Estimates, from a fitted model

For each compound: ML-estimated band gap [electron volts]; ML-estimated formation enthalpy [eV/at.]
InGeSe3, 1.64 -0.50
YH2O2F, 6.72 -2.7
Cs6Na4Sn3Hg3Se14, 1.92 -0.9
rubidium cadmium palladium chloride Rb2Cd2PdCl8, 2.47 -1.5
cesium strontium palladium chloride Cs7Sr3Pd2Cl17, 2.45 -2.1
Cs3Sm0.34Pr0.66As2Se8, 1.65 -1.0
SrTa2Sm0.2Bi1.8O9, 4.10 -2.6
CsZn4In5Se12, 2.03 -0.79